Estimates for ideal, clean interfaces

{"compound": "I4/mmm NbGa3(101) on Pnnm iron diphosphide (010)", "method": "ML-estimated r²SCAN+rVV10", "remark": "this method failed a lab check: work of separation", "W_sep [J/m²]": 3.21}
{"compound": "Fm-3m Li2S(111) on P-3m1 Ac2O3(01-11)", "method": "ML-estimated r²SCAN+rVV10", "W_sep [J/m²]": 0.95}
{"compound": "P63/mmc thallium(10-10) on Pm-3m nickel monoaluminide (110)", "method": "ML-estimated r²SCAN+rVV10", "W_sep [J/m²]": 1.41}
{"compound": "P6/mmm TaB2(0001) on I4/mcm Ir3Si(001)", "method": "ML-estimated r²SCAN+rVV10", "W_sep [J/m²]": 6.82}
{"compound": "I4/mmm VNi3(112) on C2/m TaAs2(10-1)", "method": "ML-estimated r²SCAN+rVV10", "W_sep [J/m²]": 2.92}
{"compound": "Cmcm SrSn(010) on Fm-3m gold(111)", "method": "ML-estimated r²SCAN+rVV10", "W_sep [J/m²]": 1.55}
{"compound": "P63/mmc Ti3AlC2(0001) on Pm-3m Na3OCl(100)", "method": "ML-estimated r²SCAN+rVV10", "remark": "this method failed a lab check: work of separation", "W_sep [J/m²]": 2.68}
{"compound": "P-31c Ti3O(0001) on P63/mmc Co(0001)", "method": "ML-estimated r²SCAN+rVV10", "W_sep [J/m²]": 5.28}
{"compound": "Fm-3m strontium oxide (100) on P4/nmm calcium hydride chloride (001)", "method": "ML-estimated r²SCAN+rVV10", "W_sep [J/m²]": 0.42}
{"compound": "P6/mmm LaCu2(10-11) on P4/mmm platinum manganese (110)", "method": "ML-estimated r²SCAN+rVV10", "W_sep [J/m²]": 2.91}
{"compound": "Im-3m Fe(100) on Fm-3m YH2(110)", "method": "ML-estimated r²SCAN+rVV10", "W_sep [J/m²]": 2.19}
{"compound": "P63/mcm Ta5N6(0001) on Im-3m molybdenum(111)", "method": "ML-estimated r²SCAN+rVV10", "W_sep [J/m²]": 3.48}
{"compound": "I4/mmm TiH2(101) on I4/mcm Hf2Ge(112)", "method": "ML-estimated r²SCAN+rVV10", "W_sep [J/m²]": 2.5}
{"compound": "P63/mmc Pt2Si3(0001) on R-3 antimony triiodide (0001)", "method": "ML-estimated r²SCAN+rVV10", "remark": "this method failed a lab check: work of separation", "W_sep [J/m²]": 0.36}
{"compound": "Fm-3m Au(110) on Cmcm VB(111)", "method": "ML-estimated r²SCAN+rVV10", "W_sep [J/m²]": 2.84}
{"compound": "Fm-3m yttrium dihydride (111) on R-3m RbNdS2(10-11)", "method": "ML-estimated r²SCAN+rVV10", "remark": "this method failed a lab check: work of separation", "W_sep [J/m²]": 0.49}